Estimated by a model fitted to DFT

formula; functional; remark; work of separation [J m⁻²]
Pm-3m TmTl(100) on Pm-3m LaMg(100); surrogate r2SCAN+rVV10; -; 2.08
TaGe₂(101̄0) [P6₂22] on top of Pd(111) [Fm3̄m]; surrogate r2SCAN+rVV10; -; 3.94
TaIrTe₄(001) [Pmn2₁] on top of CuInSe₂(101) [I4̄2d]; surrogate r2SCAN+rVV10; this method failed a lab check: work of separation; 0.32
I4/mmm HfH2(112) on Pmmm KAuO2(011); surrogate r2SCAN+rVV10; this method failed a lab check: work of separation; 2.18
P4/mmm BaNb4O6(001) on Pnma GaO2H(100); surrogate r2SCAN+rVV10; this method failed a lab check: work of separation; 1
Fm-3m Co2MnGe(100) on P42/mnm RuO2(110); surrogate r2SCAN+rVV10; -; 3.29
Co(110) [Fm3̄m] on top of ScTe(101̄1) [P6₃/mmc]; surrogate r2SCAN+rVV10; -; 2.77
PdCu₃(111) [Pm3̄m] on top of PrMg₂(111) [Fd3̄m]; surrogate r2SCAN+rVV10; -; 2.61
Pm-3n Nb3Pt(110) on F-43m ZnS(100); surrogate r2SCAN+rVV10; this method failed a lab check: work of separation; 2.82
V₂AlC(101̄0) [P6₃/mmc] on top of Hf₂Si(101) [I4/mcm]; surrogate r2SCAN+rVV10; -; 2.55
PtAl(100) [P2₁3] on top of HfB₂(101̄1) [P6/mmm]; surrogate r2SCAN+rVV10; -; 3.02
F-43m BeS(110) on Cmc21 Si2N2O(010); surrogate r2SCAN+rVV10; -; 1.93